ML-r²SCAN+rVV10 with HSE06 band edges gives HfS₂ monolayer/Sc(0001) (remark: this method failed a lab check) an n-type Schottky barrier of 0.34 eV.
ML-r²SCAN+rVV10 with HSE06 band edges gives SnS₂ monolayer/Al(111) (remark: this method failed a lab check) an n-type Schottky barrier of 0.88 eV.